Estimates, from a fitted model

# ML-estimated static relative permittivity; ML-estimated modulus of compression [gigapascals]; ML-estimated atomic volume [Å³]; ML-estimated formation energy [eV/atom]
Nb6Nd3Yb2Li3O24, 24.6, 132, 12.32, -3.2
Cd4Te6Br6O13, 13.6, 28.9, 19.30, -1.1
Ca0.75Sr0.25F2, 7.2, 78, 14.14, -4.2
SrAsF7, 6.4, 38.7, 13.39, -2.9
C3Fe2O9, 9.2, 58, 10.90, -1.5
Cs2In0.75Au2.25, 11.0, 19.4, 34.9, -0.29
Ni3(PS4)2, 7.9, 28.0, 19.55, -0.42
Hf0.25Zr0.25Ti0.25Sn0.1Pb0.15O2, 34.0, 172, 11.63, -3.0